Surrogate-model predictions

Calculations on the nearest-neighbour configuration of Ag substituting for Hf and a single C interstitial in m-HfO2 with ML-HSE06 (remark: shallow levels aren't counted) yield a -3/-5 charge-state transition energy above the VBM of 4.49 eV.